Neural-network predictions for materials that may not exist (not simulated directly)

According to ML-r²SCAN, BaIn7Sn5 in Pc has a ħω_p of 3.4 eV.